Estimates, from a fitted model

For each compound: ML-estimated Young's modulus [GPa]; ML-estimated formation enthalpy [eV/atom]; ML-estimated bulk modulus [GPa]; ML-estimated highest Γ-point phonon frequency [wavenumbers]
Mn0.95Zn0.05Cl2: 29.9, -1.58, 26, 290
Hf3AlAgO8: 192, -3.27, 170, 850
AuIn: 62, -0.25, 80, 150
NaGe2H6B: 25.4, -0.10, 17, 2100
Ga0.8Co5.688Ge0.632Pd0.88: 189, -0.16, 170, 310
LiLaO2: 132, -3.13, 100, 560
Gd2VF7: 87, -3.86, 80, 550
Dy3SbO7: 220, -3.29, 160, 800
GdNiCd: 82, -0.36, 72, 200
Zr0.6Hf0.4C: 413, -1.09, 230, 580
LaRuSb: 104, -0.79, 90, 220
SnWS4: 55, -0.54, 38, 440
Sr2H4PbO5: 47.7, -1.77, 32, 3300
Al(CoB)2: 294, -0.39, 200, 790
MgWC2: 292, -0.03, 210, 880
MnFe2.85Co0.15Al4: 209, -0.32, 150, 380
TaNbCr2Se8: 69, -0.82, 49, 310
Sr7Zr2O11: 145, -3.37, 100, 660
Sr2CdN2: 92, -0.55, 67, 570
Ti0.88W0.12C: 485, -0.90, 260, 710
La0.57Nd0.43B6: 309, -0.51, 180, 1200
Co0.08C1.92SeN2: 13.9, 0.50, 10, 2500
Hf2P0.07Sb0.93C: 223, -0.95, 170, 570
Ti0.09V0.91B: 487, -0.84, 260, 800